A fitted model's guesses for possibly hypothetical materials.

Formula  Space group  Case  Method  Remark  Result
F6HKMn  P1, No. 1  -  ML-r²SCAN+U  -  energy of the next same-spin conduction band above the lowest conduction band 0.29 eV
Cd2InPd2  Immm, No. 71  -  ML-DFT (r2SCAN)  -  real part ε_1 of the complex permittivity for 633 nm light -6.4
GaGeO5Ta  C2/c, No. 15  -  ML-DFT (r2SCAN)  -  density-of-states mass m_d* for holes 2.70 mₑ
Ge4Mn  I4/mmm, No. 139  -  ML-DFT (r2SCAN)  -  elastic stiffness C12 44 GPa
CaNi2Ga5  Immm  -  ML-DFT (r2SCAN)  -  Fermi-level spin polarization magnitude 3.1 %
Zr3Co2Ir4  C2/m  -  ML-DFT (r2SCAN)  -  longitudinal speed of sound 4.85 km/s
V6LiZn  P21/m  -  ML-DFT (r2SCAN)  -  real part ε_1 of the complex permittivity for 633 nm light -0.2
AgMg2TbTe4  I-42m, No. 121  (001) face, from the bulk band edges  ML-r²SCAN+rVV10  4f levels left out  electron affinity (EA) 4.49 eV
InSn2Zr9  P4/mmm, No. 123  -  ML-DFT (r2SCAN)  -  elastic modulus (E) 128 GPa
O2SbV  C2/m, No. 12  -  ML-r²SCAN+U  -  width of the largest phonon bandgap 9 cm^-1
GaInNa2Se2Te2  C2, No. 5  -  ML-r²SCAN+rVV10  -  Debye temperature θ_D from the average phonon frequency 242 K
Cl6CsMnV  P3m1, No. 156  -  ML-r²SCAN+U shifted to the HSE06 gap  -  maximum theoretical PV efficiency for a 0.5-micrometer-thick absorber (direct absorption only) 4.6 %
Mg9Hg2InSe12  Cm  -  ML-HSEsol  -  predicted SOC-corrected band gap 0.79 eV
La5SnSi2  I4/mcm  -  ML-DFT (r2SCAN)  -  interband ε_2 at 0.5 eV 47
Ca3N6Nb2Ta  C2/m, No. 12  -  ML-DFT (r2SCAN)  -  interband ε_2 averaged over 800–2500 nm 6.0
Ca5La  Pmmn, No. 59  -  ML-DFT (r2SCAN)  -  ρ_0 × λ 41.2 ×10⁻¹⁶ Ω m²